Approximate values from a learned model for real and hypothetical materials (not calculations)

Within ML-r²SCAN+rVV10 with HSE06 band edges, Gd3BiO3(20-1) grown on BeSe(110) (remark: 4f levels left out) is found to have a hole barrier from Gd3BiO3 into BeSe of 2.73 eV.
BaTe3(001) grown on rhombohedral Al2O3(01-12) was studied in ML-r²SCAN+rVV10 with HSE06 band edges, where its hole barrier from BaTe3 into Al2O3 equals 2.32 eV.
double-layer LaHf2Se2 was studied in ML-r²SCAN+rVV10 (remark: this method failed a lab check), where its interlayer separation energy equals 0.439 J/m².
The (10-14) surface of Fe6WO12 (iron tungsten oxide) [R-3] (from the bulk band edges) was studied in ML-r2SCAN meta-GGA, where its ionization potential (IP) equals 6.92 eV.
Within ML-r2SCAN meta-GGA, the Sn impurity in W at T = 450 K is found to have a grain boundary segregation free energy of -1.55 eV.
the Sb(0001)/BaWO4(001) (scheelite structure) interface was studied in ML-r²SCAN+rVV10 with HSE06 band edges, where its φBn equals 2.57 eV.
intermetallic Li3TmNi8 [R3m] was studied in ML-r2SCAN meta-GGA, where its Drude plasma energy ħΩ_p equals 3.62 eV.
Within ML-HSE06+SOC, the InGaP (31.25% In)/In0.5Al0.125Ga0.375As0.625P0.375 heterojunction on GaAs(001) (remark: this method failed a lab check) is found to have a hole barrier from In0.3125Ga0.6875P into In0.5Al0.125Ga0.375As0.625P0.375 of -0.31 eV.